| formula | symmetry | functional | estimated band gap [eV] |
|---|---|---|---|
| Mn2GeTaSe6 | #62 | ML-r²SCAN+rVV10 | 0.0 |
| Y3InAgAu2Ga2 | #38 | ML-DFT (r2SCAN) | 0.0 |
| NbV2Co3 | Cmmm | ML-DFT (r2SCAN) | 0.0 |
| CoW2 | Cmce | ML-DFT (r2SCAN) | 0.0 |